Compound; Space group; System; Functional; E_vac − EF [eV]
(20-1) V₅La₆ surface; Cm; -; ML-r2SCAN meta-GGA; 2.84
(211) Sr₂Rh₃Ge₅ surface; Ibam; -; ML-r2SCAN meta-GGA; 3.70
(10-11) Li₂Ru₃In₃ surface; P6₃/mcm; -; ML-r2SCAN meta-GGA; 3.79
(11-20) GdPdSb surface; P6₃mc; -; ML-r2SCAN meta-GGA; 3.70
(10-1) ZnSc₆S₅ surface; C2/m; -; ML-r2SCAN meta-GGA; 3.02
LaIr5V2; Immm; (103) surface; ML-r2SCAN meta-GGA; 4.28
(021) TiNbN₂ surface; Pmmn; -; ML-r2SCAN meta-GGA; 3.20
Pt3P4; P21/c; (001) surface; ML-r2SCAN meta-GGA; 5.22
(121) Ti₃Mn₅P₄ surface; Pm; -; ML-r2SCAN meta-GGA; 4.12
(021) Rh₃Cr surface; Cm; -; ML-r2SCAN meta-GGA; 4.59
(103) Cr₅Ba₂P surface; I4/mcm; -; ML-r2SCAN meta-GGA; 2.59
Ca6Au3Ge5; P1; (110) surface; ML-r2SCAN meta-GGA; 3.05
MnV3Se6; R3; (10-11) surface; ML-r2SCAN meta-GGA; 5.32
(011) Ca₆CoCu₁₅Ir₁₆ surface; Cmmm; -; ML-r2SCAN meta-GGA; 4.11
(110) LaY₂As₃ surface; Fm-3m; -; ML-r²SCAN+rVV10; 3.87
(100) Y₅Mg₄Al₄ surface; I4/m; -; ML-r2SCAN meta-GGA; 3.37
(110) Zr₂Ru surface; I4/mmm; -; ML-DFT (PBEsol); 4.01
(10-11) Ti₂CdN surface; P6₃/mmc; -; ML-r2SCAN meta-GGA; 3.87
(111) LiAu₃ surface; I4/mmm; -; ML-RPBE; 4.24
(0001) Y₂Zr₆TiB₁₈ surface; P-6m2; -; ML-r2SCAN meta-GGA; 3.25
LaRh2Si; Cmcm; (131) surface; ML-r2SCAN meta-GGA; 3.66
(001) MgSc₈Fe₆Ge₇Ru₂ surface; Imma; -; ML-r2SCAN meta-GGA; 3.17
(111) Ti₂₇In₂Pd₃Se₂S₃ surface; P-4m2; -; ML-r2SCAN meta-GGA; 3.67
(100) Sc₆In₃Al surface; P2₁/m; -; ML-r2SCAN meta-GGA; 3.63